Approximate values: calculated results with some random noise added.

Approximate r²SCAN+rVV10 with HSE06 band edges | the 2D heterostructure PtSSe/MoTe2 | electron barrier from the lower sheet into the upper | about -0.08 eV
The value we adopt for the approximate r²SCAN+rVV10 with HSE06 band edges electron barrier from the lower sheet into the upper of the 2D heterostructure Mo0.75W0.25Se2/ZrNBr is about 1.00 eV.
At the approximate r²SCAN+rVV10 with HSE06 band edges level, the electron barrier from the lower sheet into the upper for the 2D heterostructure ZrNCl/phosphorene is -0.8 eV.
The approximate r²SCAN+rVV10 with HSE06 band edges result for the electron barrier from the lower sheet into the upper of the 2D heterostructure PbI2/BiITe is about 0.32 eV.
The value we adopt for the approximate r²SCAN+rVV10 with HSE06 band edges electron barrier from the lower sheet into the upper of the 2D heterostructure GaSe/GeI2 is about 0.31 eV.
The approximate r²SCAN+rVV10 with HSE06 band edges functional places the electron barrier from the lower sheet into the upper for the 2D heterostructure MoTeSe/WSe2 at -0.59 eV.
The approximate r²SCAN+rVV10 with HSE06 band edges value of the electron barrier from the lower sheet into the upper for the 2D heterostructure BiI3/PbI2 is about -0.49 eV.
In this work, the electron barrier from the lower sheet into the upper for the 2D heterostructure MgI2/SnS2 at the approximate r²SCAN+rVV10 with HSE06 band edges level is 2.4 eV.
This section concerns PtTeS on GaS, whose electron barrier from the lower sheet into the upper in approximate r²SCAN+rVV10 with HSE06 band edges is -1.84 eV.
Entry for the 2D heterostructure MoTe2/InSe: approximate r²SCAN+rVV10 with HSE06 band edges electron barrier from the lower sheet into the upper = about 0.26 eV.
For the 2D heterostructure PtSSe/ZrS2, the approximate r²SCAN+rVV10 with HSE06 band edges electron barrier from the lower sheet into the upper is about 1.25 eV.
